Estimates for ideal, clean interfaces

crystal; method; remark; work of separation [J/m²]
hexagonal yttrium diboride (10-11) on top of trigonal tin diselenide (0001); ML-estimated r2SCAN+rVV10; this method failed a lab check: work of separation; 2.16
monoclinic tantalum oxynitride (100) on top of orthorhombic iron diphosphide (010); ML-estimated r2SCAN+rVV10; -; 2.26
tetragonal zirconium dihydride (112) on top of tetragonal pentamolybdenum trisilicide (101); ML-estimated r2SCAN+rVV10; -; 3.38
Pm-3m TiRu(111) on F-43m AlSb(110); ML-estimated r2SCAN+rVV10; this method failed a lab check: work of separation; 3.29
Pm-3m BaMoO3(110) on P63/mmc Zr(10-11); ML-estimated r2SCAN+rVV10; -; 3.01
CsCl-type PrMg (100) on top of tetragonal barium tritelluride (100); ML-estimated r2SCAN+rVV10; this method failed a lab check: work of separation; 2.47
cubic aluminum phosphide (110) on top of tetragonal zinc silicon arsenide (110); ML-estimated r2SCAN+rVV10; -; 2.02
3C-Ag (111) on top of orthorhombic Li2PdO2 (011); ML-estimated r2SCAN+rVV10; this method failed a lab check: work of separation; 0.84
face-centered cubic palladium (100) on top of tetragonal Cu2CdSiTe4 (103); ML-estimated r2SCAN+rVV10; this method failed a lab check: work of separation; 2.57
Cmcm LaRh(001) on Pmmn Ag3Sn(100); ML-estimated r2SCAN+rVV10; -; 1.94
tetragonal tin monoxide (001) on top of hexagonal SrCuAs (10-10); ML-estimated r2SCAN+rVV10; -; 0.6
hexagonal Pt2Si3 (0001) on top of hexagonal holmium (0001); ML-estimated r2SCAN+rVV10; -; 3.64
body-centered cubic lithium (110) on top of tetragonal Y2BiO2 (103); ML-estimated r2SCAN+rVV10; -; 1.23
3C-Ag (110) on top of B2 LiTl (110); ML-estimated r2SCAN+rVV10; -; 1.65
cubic Ca3SnO (110) on top of tetragonal AlInAs2 (112) [zincblende (110)]; ML-estimated r2SCAN+rVV10; -; 1.03
cubic lanthanum monotelluride (100) on top of β-Co (110); ML-estimated r2SCAN+rVV10; -; 2.03